Calculated results with some random noise added

{"formula": "GaP", "sg": "F-43m", "case": "Ni migration by the interstitial mechanism, zinc-blende, charge 0", "xc": "approximate DFT-HSE06", "E_mig for 3D diffusion [eV]": 0.57}